Estimated by a model fitted to DFT

Formula; Theory; Remark; Ideal work of separation (W_sep) [J/m²]
cubic CoAl2O4(111) with a rhombohedral Sb(0001) overlayer; ML-estimated r²SCAN+rVV10; this method failed a lab check: work of separation; 0.66